Within ML-HSE, Li6Y(BO3)3 (space group P21/c) is found to have an electronic part of the relative permittivity (ε_el) of 2.65.